Estimates, from a fitted model

Columns: ML-estimated atomic volume Ω [Å³ per atom]; ML-estimated formation energy [eV/atom]
P2UO6 = 14.91 -2.85
NaNpCuSe3 (Cmcm) = 23.8 -1.24
CsPuP2Se7 = 29.5 -0.85
Cs2UBr6 (P-3m1) = 37.5 -1.93
KUTiO7 = 16.00 -2.81
Rb2U2Au12O23F6 = 15.64 -1.04
PaOF3 = 14.12 -3.95
UAs2Au = 20.1 -0.64
Li4NpH7Cu9 = 10.24 -0.18
K2U3Br4O20 = 16.54 -1.52
KP3S14Sn2Th2 = 24.8 -1.00
Pu2Mn2Sn3 = 22.1 -0.47
PuTm2 = 29.2 -0.10
H2C2U = 10.44 -0.31
U2Li2WO10 = 13.33 -2.84
Np0.1Ba0.9Na2Si4 = 25.7 -0.23
Sr8BaCu4U3O24 = 14.00 -2.76
Pu2Sb4Br2O11 = 16.20 -2.10
La2ThSn4Sb3Ru = 26.5 -0.82
K2ThP2O8 = 14.36 -3.06
CsGe3MnN5U = 15.84 -0.60
Ba2YPaOsO8 = 15.07 -3.13
UTeSO7 = 15.47 -2.06
UH10Cl2O7 (Pbcn) = 11.55 -1.36
K4CuU3O12 = 15.67 -2.84
PuVGe3 (P63/mmc) = 18.10 -0.52
ThAs0.7S1.3 = 22.6 -1.87
U2Cr2Br2O17 = 16.47 -1.72
RbNaThH6 = 15.21 -0.43
ThB2Rh2 = 14.36 -0.76